Si0.8125Ge0.15625Sn0.03125–SiGe (Ge content 50%) heterointerface, pseudomorphic on Si(110)
functional: ML-HSE06 + SOC
remark: this method failed a lab check
CBO (second layer − the first layer): 0.11 eV

ZnMgTe (Zn content 31.25%)–InAsSb (Sb content 12.5%) heterointerface, pseudomorphic on GaSb(001)
functional: ML-HSE06 + SOC
remark: this method failed a lab check
CBO (second layer − the first layer): -1.58 eV

GaAsP (P content 87.5%)–AlP heterointerface, pseudomorphic on In0.3125Ga0.6875As(001)
functional: ML-HSE06 + SOC
remark: this method failed a lab check
CBO (second layer − the first layer): -0.25 eV

InGaAs (In content 62.5%)–Hg0.625Mg0.375S0.75Te0.25 heterointerface, pseudomorphic on In0.375Al0.625As(001)
functional: ML-HSE06 + SOC
remark: this method failed a lab check
CBO (second layer − the first layer): -0.14 eV

AlAs0.875P0.125/In0.125Ga0.875As0.75P0.25 on Ge(110)
functional: ML-HSE06 + SOC
remark: this method failed a lab check
CBO (second layer − the first layer): -0.06 eV

InAlP (In content 62.5%)–Zn0.75Mg0.25S0.25Se0.75 heterointerface, pseudomorphic on GaAs(001)
functional: ML-HSE06 + SOC
remark: this method failed a lab check
CBO (second layer − the first layer): -0.17 eV

In0.1875Al0.625Ga0.1875P–GaPSb (Sb content 12.5%) heterointerface, pseudomorphic on GaAs(001)
functional: ML-HSE06 + SOC
remark: this method failed a lab check
CBO (second layer − the first layer): 0.19 eV

GaAsSb (Sb content 37.5%)–SiGe (Ge content 31.25%) heterointerface, pseudomorphic on Ge(110)
functional: ML-HSE06 + SOC
remark: this method failed a lab check
CBO (second layer − the first layer): -0.26 eV

In0.0625Ga0.9375As/In0.375Al0.125Ga0.5As0.9375Sb0.0625 on GaAs(001)
functional: ML-HSE06 + SOC
remark: this method failed a lab check
CBO (second layer − the first layer): -0.10 eV

In0.25Al0.1875Ga0.5625As–AlAsSb (Sb content 62.5%) heterointerface, pseudomorphic on In0.43Ga0.57As(001)
functional: ML-HSE06 + SOC
remark: this method failed a lab check
CBO (second layer − the first layer): 0.51 eV

Ge–GeSn (Sn content 3.125%) heterointerface, pseudomorphic on GaSb(001)
functional: ML-HSE06 + SOC
remark: this method failed a lab check
CBO (second layer − the first layer): -0.02 eV

InGaAs (In content 37.5%)–In0.125Al0.6875Ga0.1875P heterointerface, pseudomorphic on GaAs(001)
functional: ML-HSE06 + SOC
remark: this method failed a lab check
CBO (second layer − the first layer): 0.23 eV

InAs–CdSTe (Te content 25%) heterointerface, pseudomorphic on Hg0.6875Cd0.3125Se(001)
functional: ML-HSE06 + SOC
remark: this method failed a lab check
CBO (second layer − the first layer): 0.46 eV

InGaAs (In content 31.25%)–InAlAs (In content 25%) heterointerface, pseudomorphic on In0.15Ga0.85As(001)
functional: ML-HSE06 + SOC
remark: this method failed a lab check
CBO (second layer − the first layer): 0.64 eV

InAsP (P content 81.25%)–InAsP (P content 62.5%) heterointerface, pseudomorphic on AlSb(001)
functional: ML-HSE06 + SOC
remark: this method failed a lab check
CBO (second layer − the first layer): -0.08 eV

InGaAs (In content 87.5%)–ZnCdS (Zn content 18.75%) heterointerface, pseudomorphic on In0.875Al0.125As(001)
functional: ML-HSE06 + SOC
remark: this method failed a lab check
CBO (second layer − the first layer): 0.44 eV

GaAs–In0.625Al0.375As0.1875P0.8125 heterointerface, pseudomorphic on AlAs0.125P0.875(001)
functional: ML-HSE06 + SOC
remark: this method failed a lab check
CBO (second layer − the first layer): -0.15 eV

InGaAs (In content 87.5%)–In0.5Al0.5As0.9375Sb0.0625 heterointerface, pseudomorphic on ZnSe(001)
functional: ML-HSE06 + SOC
remark: this method failed a lab check
CBO (second layer − the first layer): 0.68 eV

InP0.625Sb0.375/GaP on In0.375Al0.625As(001)
functional: ML-HSE06 + SOC
remark: this method failed a lab check
CBO (second layer − the first layer): 0.07 eV

Al0.1875Ga0.8125As0.875P0.125–AlGaP (Al content 12.5%) heterointerface, pseudomorphic on GaAs(001)
functional: ML-HSE06 + SOC
remark: this method failed a lab check
CBO (second layer − the first layer): -0.19 eV

CdS0.875Se0.125/Al0.5Ga0.5As on InP(001)
functional: ML-HSE06 + SOC
remark: this method failed a lab check
CBO (second layer − the first layer): 0.79 eV

InAs–In0.25Al0.5625Ga0.1875As heterointerface, pseudomorphic on InP(001)
functional: ML-HSE06 + SOC
remark: this method failed a lab check
CBO (second layer − the first layer): 0.82 eV

In0.125Ga0.875As0.125Sb0.875/Zn0.1875Cd0.8125Se on InP(110)
functional: ML-HSE06 + SOC
remark: this method failed a lab check
CBO (second layer − the first layer): -0.55 eV

SiGe (Ge content 9.375%)–SiGe (Ge content 56.25%) heterointerface, pseudomorphic on Ge(001)
functional: ML-HSE06 + SOC
remark: this method failed a lab check
CBO (second layer − the first layer): 0.42 eV